Surrogate-model predictions

Crystal & System & Method & Remark & +2/0 ionization level above the VBM [eV] \\
\hline
monoclinic HfO2 & interstitial O atom and an extra Cu atom between lattice sites on neighbouring sites & surrogate HSE06 & shallow levels aren't counted & 1.87 \\